Estimated by a model fitted to DFT

At the ML-predicted HSE06 level, an extra Cu atom between lattice sites in the first coordination shell of substitutional Nb on the In site in bixbyite In2O3 shows a binding energy for Nb_In(+2) + Cu_i(+1) + e⁻ → Nb_In–Cu_i(+2) of -0.33 eV.
According to estimated HSE06 hybrid DFT, interstitial vanadium neighboring a substitutional sulfur atom in cubic C in Fd-3m, #227 (remark: shallow levels aren't counted) has an ε(3+/2+) − E<sub>v</sub> of 0.62 eV.
According to surrogate HSE06, the 1NN complex of an interstitial H atom with substitutional Zr on the Ga site in zinc-blende GaP has a binding energy (positive if they attract) (Fermi level at mid-gap) of 0.82 eV.
According to estimated HSE06, one Al atom in an interstitial position next to a single C atom replacing Al in α-Al2O3 (remark: shallow levels aren't counted) has a location of ε(-2/-3) above the valence band edge of 7.59 eV.
At the estimated HSE06 level, Hf on the Be sublattice next to the N-on-O substitution in wurtzite BeO (remark: shallow levels aren't counted) shows a transition level below conduction band (+1/-1) of 1.96 eV.
At the surrogate HSE06 level, the nearest-neighbour pair of the O vacancy and Y substituting for Hf in hafnon, HfSiO4 shows a neutral complex dissociation energy of 3.41 eV.
According to ML-estimated HSE06, a nearest-neighbor pair of the Hf vacancy and substitutional Y on the Hf sublattice in monoclinic HfO2 in P21/c has an association energy for Y_Hf(-1) + v_Hf(0) → Y_Hf–v_Hf(-1) of 0.32 eV.
According to ML-estimated HSE06, the Ag_Si-P_Si pair in sinoite (Si2N2O) has a binding energy (positive if they attract) (Ag_Si(0) + P_Si(+1) → Ag_Si–P_Si(+1)) of 0.7 eV.
According to ML-predicted HSE06, lanthanum substituting for hafnium next to magnesium at a zirconium site in HfZrO4 in Pc (an ordered alloy) has a binding energy evaluated at the host's own trapped hole's level of 0.95 eV.
According to ML-HSE06, the +1 state of K substituting C and migrating via a C vacancy in 4H-SiC has a migration enthalpy of 4.86 eV.
According to estimated HSE06, a nearest-neighbor pair of S in place of one O atom and a Ca_Si substitution in zircon-type ZrSiO4 (remark: shallow levels aren't counted) has a location of ε(+4/+2) above the valence band edge of 1.3 eV.
At the surrogate HSE06 level, tungsten on the gallium site beside chlorine in place of one oxygen atom in β-Ga2O3 shows a binding energy (positive if they attract) (between neutral defects) of 0.01 eV.
At the ML-HSE06 level, the first-neighbour pair formed by substitutional Nb on the Ga site and one Sr atom in place of a host Ga atom in wurtzite GaN in P63mc shows a binding energy for E_F pinned at the valence band's top of 0.35 eV.
At the ML-predicted r2SCAN level, Sb on interstitial sites in charge state +1 in SnO2 in P42/mnm (rutile) shows an energy barrier for diffusion (excluding formation) of 0.92 eV.
According to ML-estimated HSE06, a complex of Be at a Si site and Te in place of one Si atom in diamond cubic Si in Fd-3m has a neutral-state association energy of 3.84 eV.
At the ML-HSE06 level, an extra N atom between lattice sites next to Be at a site normally held by Zn in zinc-blende ZnTe shows a fixed-charge binding energy (q = +1) of 0.45 eV.
At the ML-HSE06 level, the Na_W substitutional defect next to Cl occupying one S site in bulk 2H-WS2 (remark: shallow levels aren't counted) shows a transition level above valence band (-1/-2) of 0.63 eV.
At the surrogate HSE06 level, a complex of one Nb atom in place of a host Ti atom and the Li interstitial at nearest-neighbour separation in rutile TiO2 (remark: shallow levels aren't counted) shows a location of ε(+2/+1) above the valence band edge of 3.16 eV.
At the ML-estimated HSE06 level, W on Al's site next to W on Al's site in wurtzite AlN in P63mc (remark: shallow levels aren't counted) shows a +4/+3 ionization level above the VBM of 1.54 eV.
According to ML-estimated HSE06, Mg replacing a Ga atom paired with a Fe_i interstitial in InGaZnO4 in P2/m (an ordered alloy) (remark: shallow levels aren't counted) has a transition level above valence band (+3/+2) of 0.29 eV.
At the estimated r2SCAN level, O_Co with a neighbouring V_Co in Co in P63/mmc (hcp) shows a kinetic barrier to long-range diffusion of 0.77 eV.
At the ML-estimated HSE06 level, the first-neighbour pair formed by the W_Zr substitutional defect and Sr at a site normally held by Zr in m-ZrO2 (remark: shallow levels aren't counted) shows a 0/-1 ionization level above the VBM of 3.4 eV.
According to ML-HSE06, a complex of Cu on the Mo site and Y at a Mo site in 2H-MoS2 in P63/mmc (remark: shallow levels aren't counted) has a ε(0/-1) referenced to the valence band edge of 0.09 eV.
According to ML-estimated HSE06, Br_int^-1 in rhombohedral LiTaO3 has a rate-limiting migration barrier of 1.04 eV.